At the ML-r2SCAN with HSE06's shift level, Ga2O3-Ta2O5 glass (39 mol% Ta2O5, balance Ga2O3) (remark: a learned potential made the glass; this method failed a lab check) shows a predicted optical band gap (Tauc) of 4.77 eV.

According to ML-r2SCAN with HSE06's shift, Hf29Te71 glass (remark: a learned potential made the glass; this method failed a lab check) has a predicted optical band gap (Tauc) of 1.29 eV.

At the ML-r2SCAN with HSE06's shift level, TiO2-MgO-HfO2 glass (36 mol% MgO and 6 mol% HfO2, balance TiO2) (remark: a learned potential made the glass; this method failed a lab check) shows a predicted optical band gap (Tauc) of 4.25 eV.

At the ML-r2SCAN with HSE06's shift level, Mg15Sb50Te35 glass (remark: a learned potential made the glass; this method failed a lab check) shows a predicted optical band gap (Tauc) of 0.61 eV.

According to ML-r2SCAN with HSE06's shift, Al2O3-ZrO2-SiO2-HfO2 glass (23.4 mol% ZrO2, 21.9 mol% SiO2 and 8.8 mol% HfO2, balance Al2O3) (remark: a learned potential made the glass; this method failed a lab check) has a predicted optical band gap (Tauc) of 5.66 eV.

According to ML-r2SCAN with HSE06's shift, Ta2O5-Bi2O3-ZrO2 glass (25.2 mol% Bi2O3 and 19.8 mol% ZrO2, balance Ta2O5) (remark: a learned potential made the glass; this method failed a lab check) has a predicted optical band gap (Tauc) of 4.27 eV.

At the ML-r2SCAN with HSE06's shift level, amorphous Al34Te33Bi19Ge14 oxide (remark: a learned potential made the glass; this method failed a lab check) shows a predicted optical band gap (Tauc) of 3.97 eV.

At the ML-r2SCAN with HSE06's shift level, Si0.79B0.15Al0.06OxNy glass (N/(N+O) = 0.41) (remark: a learned potential made the glass; this method failed a lab check) shows a predicted optical band gap (Tauc) of 5.29 eV.

At the ML-r2SCAN with HSE06's shift level, Ta0.81Ge0.15Bi0.04O2.385 glass (remark: a learned potential made the glass; this method failed a lab check) shows a predicted optical band gap (Tauc) of 4.69 eV.

At the ML-r2SCAN with HSE06's shift level, amorphous Co53Ti47 oxide (remark: a learned potential made the glass; this method failed a lab check) shows a predicted optical band gap (Tauc) of 3.87 eV.

At the ML-r2SCAN with HSE06's shift level, As46Ge10Se22Ti22 glass (remark: a learned potential made the glass; this method failed a lab check) shows a predicted optical band gap (Tauc) of 1.42 eV.

At the ML-r2SCAN with HSE06's shift level, Ti0.66Te0.34O2 glass (remark: a learned potential made the glass; this method failed a lab check) shows a predicted optical band gap (Tauc) of 3.67 eV.

At the ML-r2SCAN with HSE06's shift level, amorphous Si74Hf10Y9Fe7 oxynitride with 20% N (remark: a learned potential made the glass; this method failed a lab check) shows a predicted optical band gap (Tauc) of 4.67 eV.

At the ML-r2SCAN with HSE06's shift level, amorphous Si83Hf17 oxide (remark: a learned potential made the glass; this method failed a lab check) shows a predicted optical band gap (Tauc) of 6.50 eV.

According to ML-r2SCAN with HSE06's shift, HfO2-Al2O3-TiO2 glass (29.9 mol% Al2O3 and 9.1 mol% TiO2, balance HfO2) (remark: a learned potential made the glass; this method failed a lab check) has a predicted optical band gap (Tauc) of 4.40 eV.

At the ML-r2SCAN with HSE06's shift level, Si0.5Mg0.5OxNy glass (N/(N+O) = 0.21) (remark: a learned potential made the glass; this method failed a lab check) shows a predicted optical band gap (Tauc) of 5.17 eV.